Approximate values from a learned model for possibly hypothetical materials:

When Sr3Pd7Si2 (#166) is calculated with ML-r2SCAN, the lowest plasmon energy ħω_pl is 10 eV. When MnY2O (#166) is calculated with ML-r2SCAN, the μ0M is 0.00 T. We ran ML-r2SCAN on Sr2CaIr4Te3 (#115) and found that its reflectance dip wavelength is 508 nm. When Nd3In4Ga2 (#194) is calculated with ML-r2SCAN, the elastic tensor component C33 is 101 GPa.